Estimated by a model fitted to DFT

We ran estimated r2SCAN+rVV10 on Pnma PdGe(101) on P63/m Nb3Se4(11-20) and found that its work per unit area to separate the interface into two free surfaces is 1.27 J/m^2. When the P4/mmm TiAlN2(001) [rock salt (100)]/R-3m CdCN2(01-12) interface is calculated with estimated r2SCAN+rVV10 (remark: this method failed a lab check: work of separation), the work per unit area to separate the interface into two free surfaces is 1.43 J/m^2.